Estimates, from a fitted model

For each compound: ML-estimated fundamental gap [eV]; ML-estimated thermal conductivity [W/(m K)]
HoFeSe$_{3}$: 0.56 1.37
Sr3Ta2MgO9: 4.49 2.98
Cs$_{3}$Ca$_{2}$TaO$_{6}$: 4.46 1.03
KLiZrTe3: 0.88 0.80
P$_{3}$WO$_{6}$ (R3): 2.77 4.94
ordered K$_{0.25}$Na$_{1.25}$Li$_{1.5}$Sb: 1.43 2.07
Sr$_{3}$Ge(SbS$_{4}$)$_{2}$: 1.90 0.78
Ag2AsRbS3: 2.28 0.309
Cs$_{0.3}$HoK$_{0.7}$S$_{2}$: 3.81 2.42
VCu$_{3}$SeS$_{3}$: 1.33 3.17
Li$_{2}$Sn$_{3}$PtS$_{8}$: 1.53 1.45
CsTbCdO$_{3}$ (Cmcm): 3.56 1.54
BiInTe$_{3}$: 0.29 0.56
Cs1.4Rb0.6SnI4Br2 (Fm-3m): 1.47 0.338
LiSiHO3: 7.76 3.04
Cd$_{0.17}$Hg$_{0.83}$Se: 0.54 0.78
nitrogen(III) fluoride (NF$_{3}$): 9.68 2.02
BaSPd: 1.51 1.45
CrSi$_{1.92}$Ge$_{0.08}$: 0.43 9.4
ZnCu$_{2}$Si$_{0.6}$Sn$_{0.4}$S$_{4}$: 2.17 1.95
RbFeAs$_{2}$O$_{7}$: 2.45 2.95
CoMoF$_{6}$: 2.41 2.87
Cs$_{2}$NaTiN$_{6}$: 2.59 1.45
Sb2Se2.8S0.2: 1.16 0.79
Na$_{2}$PdC$_{1.2}$Si$_{0.8}$: 1.54 3.70
KBa0.98Sr0.02B5O9: 4.09 2.79
Na$_{3}$ScZnSnS$_{6}$: 2.36 0.98
NaTaTe2: 0.58 2.23
RbInMo$_{2}$O$_{6}$ (Pnma): 1.24 3.73
TlNa$_{3}$S$_{2}$ (Pbcn): 2.42 1.22
Mn0.04Te0.5Pb0.96Se0.35S0.15: 0.34 0.93
CuCr$_{0.9}$In$_{0.1}$Te$_{2}$: 0.35 1.38